Machine-learning estimates, not calculations

According to ML-estimated r²SCAN+rVV10, Nb5Se4 (100) deposited on SnTe (100) (remark: this method failed a lab check: work of separation) has a work of separation of 0.28 J/m².
According to ML-estimated r²SCAN+rVV10, Ni (111) in contact with Al2SiO5 (001) (andalusite structure) (remark: this method failed a lab check: a work of adhesion's change between two substrates) has a work of separation of 1.08 J/m².
According to ML-estimated r²SCAN+rVV10, PdCu3 (111) deposited on Cr (110) has a work of separation of 3.86 J/m².
According to ML-estimated r²SCAN+rVV10, tetragonal MoO2 (100) deposited on ZrRh3 (111) has a work of separation of 2.84 J/m².
At the ML-estimated r²SCAN+rVV10 level, CuPd (110) in contact with Sn-terminated SrSnO3 (010) (orthorhombic perovskite structure) (remark: this method failed a lab check: a work of adhesion's change between two substrates) shows a work of separation of 1.76 J/m².
At the ML-estimated r²SCAN+rVV10 level, ThO2 (111) deposited on AgLaOS (001) shows a work of separation of 0.76 J/m².
At the ML-estimated r²SCAN+rVV10 level, Pm-3m ScPt(110) on Pbam Y4C5(010) shows a work of separation of 2.52 J/m².
According to ML-estimated r²SCAN+rVV10, Pt(001) on TiSi(210) (FeB structure) (remark: this method has passed no lab check, and failed one on pairs that react) has a work of separation of 4.73 J/m².
At the ML-estimated r²SCAN+rVV10 level, C2/m Ta2Te3(20-1) on P6/mmm ThNi2(0001) shows a work of separation of 1.46 J/m².
According to ML-estimated r²SCAN+rVV10, Ni3Sn4 (100) deposited on SrS (100) (remark: this method failed a lab check: work of separation) has a work of separation of 1.26 J/m².
At the ML-estimated r²SCAN+rVV10 level, CrI3 (0001) deposited on K2S (111) shows a work of separation of 0.21 J/m².
According to ML-estimated r²SCAN+rVV10, P-62m TaN(10-10) on P63/mmc Pt2B(0001) has a work of separation of 4.07 J/m².